Machine-learning estimates, not calculations

* α-Al2O3 [R-3c], F on O's site next to interstitial C: estimated HSE06 pair binding energy for Fermi energy at mid-gap (isolated defects minus complex) 0.47 eV
* 4H-SiC [P63mc], Zn on C's site next to interstitial Be: ML-HSE06 (remark: shallow levels aren't counted) (+/0) CTL above the VBM 0.78 eV
* hexagonal WS2 [#194], diffusion of interstitial Cu, bulk 2H, charge state +2: surrogate r²SCAN migration barrier 0.68 eV
* 3C-GaP, substitutional Hf on the Ga site next to substitutional N on the P site: ML-HSE06 pair binding energy for Hf(Ga)[+] + N(P)[0] + 2 e⁻ ⇌ (Hf(Ga)-N(P))[−] (isolated defects minus complex) 0.58 eV
* monoclinic InGaZnO4 [#10], substitutional Ge on the In site next to a Zn-on-Ga antisite, an ordered alloy: ML-predicted HSE06 (remark: shallow levels aren't counted) (+/0) CTL above the VBM 0.37 eV
* bixbyite In2O3 [#206], substitutional C on the O site next to the In vacancy: ML-estimated HSE06 (remark: shallow levels aren't counted) (5+/3+) CTL above the VBM 1.32 eV
* monoclinic HfO2 [#14], substitutional Be on the Hf site next to a Li interstitial: ML-estimated HSE06 (remark: shallow levels aren't counted) (2+/+) CTL above the VBM 0.4 eV
* cubic CaF2 [#225], diffusion of the Mo(Ca)-V(Ca) complex, fluorite-type, charge state -2: estimated r²SCAN migration barrier 2.3 eV
* quartz (SiO2) [#154], substitutional Na on the Si site next to the O vacancy: ML-estimated HSE06 pair binding energy for Na(Si)[+] + V(O)[2+] ⇌ (Na(Si)-V(O))[3+] (isolated defects minus complex) 2.26 eV
* rutile SnO2 [P42/mnm], Mg on Sn's site next to interstitial Cu: ML-HSE06 pair binding energy for Mg(Sn)[2−] + Cu(i)[+] ⇌ (Mg(Sn)-Cu(i))[−] (isolated defects minus complex) 1.63 eV
* tetragonal TiO2 [#136], diffusion of interstitial Mo, rutile, charge state +3: estimated r²SCAN migration barrier 1.72 eV
* C [Fd-3m], Bi on C's site next to interstitial C: surrogate HSE06 pair binding energy for neutral pair from neutral constituents (isolated defects minus complex) 3.56 eV
* cubic ZnSe [#216], diffusion of the Br(Se)-V(Se) complex, zinc-blende, charge state -1: estimated HSE06 migration barrier 2.45 eV
* monoclinic ordered Hf0.5Zr0.5O2 [#7], substitutional Ti on the Hf site next to substitutional W on the Hf site, an ordered alloy: ML-predicted HSE06 pair binding energy for Ti(Hf)[+] + W(Hf)[2+] ⇌ (Ti(Hf)-W(Hf))[3+] (isolated defects minus complex) 0.05 eV
* CuAu-I ordered In0.5Ga0.5As, substitutional F on the As site next to a Li interstitial, an ordered alloy: ML-estimated HSE06 pair binding energy for neutral pair from neutral constituents (isolated defects minus complex) 0.47 eV
* zinc-blende ZnS, Cl interstitial next to a Na interstitial: ML-predicted HSE06 (remark: shallow levels aren't counted) (2+/+) CTL above the VBM 0.66 eV
* diamond cubic Si [#227], Ag at a substitutional site next to a Cl interstitial: estimated HSE06 pair binding energy for Fermi energy at mid-gap (isolated defects minus complex) 1.06 eV
* tetragonal ZrSiO4 [#141], substitutional Sb on the Si site next to a Ni interstitial: estimated HSE06 (remark: shallow levels aren't counted) (2+/+) CTL above the VBM 2.83 eV
* beta-Ga2O3 [C2/m], Re on Ga's site next to Sn on Ga's site: ML-HSE06 pair binding energy for Re(Ga)[0] + Sn(Ga)[+] ⇌ (Re(Ga)-Sn(Ga))[+] (isolated defects minus complex) -0.01 eV
* wurtzite AlN, substitutional Ga on the Al site next to substitutional Mn on the Al site: estimated HSE06 pair binding energy for Ga(Al)[0] + Mn(Al)[0] ⇌ (Ga(Al)-Mn(Al))[0] (isolated defects minus complex) 0.01 eV
* zinc-blende InP, substitutional Zr on the In site next to a H interstitial: surrogate HSE06 (remark: shallow levels aren't counted) (2+/0) CTL above the VBM 0.81 eV
* 2H-MoS2 [P63/mmc], Ga on Mo's site next to O on S's site: estimated HSE06 pair binding energy for Ga(Mo)[3−] + O(S)[0] ⇌ (Ga(Mo)-O(S))[3−] (isolated defects minus complex) 0.21 eV
* h-BN [P63/mmc], Cl on N's site next to Y on B's site: surrogate HSE06 (remark: shallow levels aren't counted) (2+/+) CTL above the VBM 2.69 eV
* wurtzite ZnO [#186], substitutional C on the O site next to the O vacancy: ML-estimated HSE06 pair binding energy for C(O)[0] + V(O)[+] ⇌ (C(O)-V(O))[+] (isolated defects minus complex) 1.01 eV
* ZrO2 [P42/nmc], Ge migration by the vacancy mechanism, tetragonal, on Zr's site, paired with a vacancy of Zr, charge -4: estimated r²SCAN migration barrier 2.79 eV
* 2H-WSe2, substitutional Mg on the W site next to substitutional O on the Se site: ML-estimated HSE06 pair binding energy for Mg(W)[−] + O(Se)[0] ⇌ (Mg(W)-O(Se))[−] (isolated defects minus complex) 0.8 eV
* hexagonal La2O3, substitutional B on the La site next to substitutional In on the La site: surrogate HSE06 pair binding energy for B(La)[2−] + In(La)[2−] ⇌ (B(La)-In(La))[4−] (isolated defects minus complex) 0.31 eV
* cubic Y2O3 [Ia-3], N on O's site next to P on O's site: ML-HSE06 (remark: shallow levels aren't counted) (6+/4+) CTL below the CBM 4.58 eV
* rock-salt MgO, K interstitial next to a K interstitial: ML-HSE06 pair binding energy for Fermi energy at the valence band edge (isolated defects minus complex) -0.35 eV
* beta-Si3N4 [#176], substitutional Zn on the Si site next to substitutional Zr on the Si site: ML-predicted HSE06 pair binding energy for Zn(Si)[−] + Zr(Si)[0] ⇌ (Zn(Si)-Zr(Si))[−] (isolated defects minus complex) 0.23 eV